A fitted model's guesses for possibly hypothetical materials.

## triclinic ZnMnScO₆ [P1̄], evaluated at temperature T = 300 K
ML-r2SCAN+U results
κ$_{L}$ (isotopically pure): 4 W/m·K